Machine-learning estimates, not calculations

compound & case & theory & remark & +2/+1 charge-state transition energy above the VBM [eV] \\
\hline
4H-SiC & substitutional Pt on the C sublattice next to interstitial H & estimated HSE06 & shallow levels aren't counted & 0.65 \\